Calculated results with some random noise added

approximate HSE06 predicts that C on O's site next to Sr on Hf's site in monoclinic HfO2 in P21/c has a binding energy (positive if they attract) (C_O(-1) + Sr_Hf(-2) → C_O–Sr_Hf(-3)) of -0.51 eV.